The following values are all machine-learning estimates of the named functional's results, rather than calculations or measurements. Some random noise has been added.

Question: For an extra Zn atom between lattice sites sitting between the CaGe film and the Si(110) surface (remark: an idealized interface), what is the segregation energy (dopant energy at the best interface site minus that inside the semiconductor) in ML-estimated r2SCAN? Answer: -2.3 eV.
What does ML-estimated r2SCAN give for the interface segregation energy of Se at a site normally held by Ge sitting between the MnSi (FeSi type) film and the Ge(001) surface (remark: an idealized interface)? about -2.4 eV.
The interface segregation energy for an extra Zn atom between lattice sites located at the Si(111)/Al boundary (remark: an idealized interface), according to ML-estimated r2SCAN, is about -2.3 eV.
Method: ML-estimated r2SCAN; property: segregation energy per atom (most stable interface position minus a position inside the semiconductor); structure: an interstitial Mo atom at the plane of contact between Cu and Si(110) (remark: an idealized interface); value: -1.5 eV.
For the best-site segregation energy for the W/Si(111) interface with Te on the Si sublattice (remark: an idealized interface), the ML-estimated r2SCAN value is about -1.5 eV.
Turning to the Li interstitial at the plane of contact between Ca5Ge3 and SiGe(001) (remark: an idealized interface), the ML-estimated r2SCAN segregation energy (negative when the best interface site is more stable than a site inside the semiconductor) amounts to about -0.35 eV.
